## amorphous gallium-antimony-sulfur (9 at.% Ga, 17 at.% Sb and 74 at.% S)
ML-r2SCAN+D3 results
remark: a learned potential made the glass
formation energy: -0.16 eV/atom